Estimated by a model fitted to DFT

{"compound": "cubic YH2 (111) on a hexagonal Tm (0001) substrate", "method": "estimated r²SCAN+rVV10", "ideal work of separation [J m⁻²]": 2.12}
{"compound": "hexagonal ZrB2 (10-11) on a trigonal SrMg2N2 (0001) substrate", "method": "estimated r²SCAN+rVV10", "remark": "this method failed a lab check: work of separation", "ideal work of separation [J m⁻²]": 1.4}
{"compound": "bcc Mo (111) on a cubic InSb (111)A substrate", "method": "estimated r²SCAN+rVV10", "remark": "this method failed a lab check: work of separation", "ideal work of separation [J m⁻²]": 2.84}
{"compound": "interface between Y (0001) and MgF2 (100)", "method": "estimated r²SCAN+rVV10", "remark": "this method failed a lab check: a work of adhesion's change between two substrates", "ideal work of separation [J m⁻²]": 0.79}
{"compound": "hcp Os (0001) on a face-centered cubic Ni (100) substrate", "method": "estimated r²SCAN+rVV10", "ideal work of separation [J m⁻²]": 5.64}
{"compound": "hexagonal Nb2GaC (0001) on a hexagonal Hf3Al3C5 (0001) substrate", "method": "estimated r²SCAN+rVV10", "ideal work of separation [J m⁻²]": 3.44}
{"compound": "rhombohedral LaCuO2 (01-12) on a tetragonal K2MgH4 (001) substrate", "method": "estimated r²SCAN+rVV10", "ideal work of separation [J m⁻²]": 0.56}
{"compound": "hexagonal Mg (10-10) on a WC-type MoP (10-11) substrate", "method": "estimated r²SCAN+rVV10", "ideal work of separation [J m⁻²]": 2.44}
{"compound": "cubic NbO (100) on a cubic Ir3Ge7 (100) substrate", "method": "estimated r²SCAN+rVV10", "ideal work of separation [J m⁻²]": 3.63}
{"compound": "interface between Rh (001) and NbN (001)", "method": "estimated r²SCAN+rVV10", "remark": "this method has passed no lab check, and failed one on pairs that react", "ideal work of separation [J m⁻²]": 3.67}
{"compound": "interface between Ta (110) and HfGeO4 (001)", "method": "estimated r²SCAN+rVV10", "remark": "this method failed a lab check: a work of adhesion's change between two substrates", "ideal work of separation [J m⁻²]": 3.26}
{"compound": "TaN (11-20) (P-62m) on a cubic Ir (110) substrate", "method": "estimated r²SCAN+rVV10", "ideal work of separation [J m⁻²]": 3.03}
{"compound": "rutile RuO2 (110) on a β-Mo2N (001) substrate", "method": "estimated r²SCAN+rVV10", "ideal work of separation [J m⁻²]": 3.07}
{"compound": "Fm-3m NbN(100) on Pna21 BiInO3(110)", "method": "estimated r²SCAN+rVV10", "remark": "this method failed a lab check: work of separation", "ideal work of separation [J m⁻²]": 1.45}
{"compound": "I222 Ag2BaSnSe4(001) on R-3m SnSb2Te4(0001)", "method": "estimated r²SCAN+rVV10", "ideal work of separation [J m⁻²]": 0.25}
{"compound": "cubic YB6 (111) on a rock-salt TbAs (100) substrate", "method": "estimated r²SCAN+rVV10", "ideal work of separation [J m⁻²]": 1.1}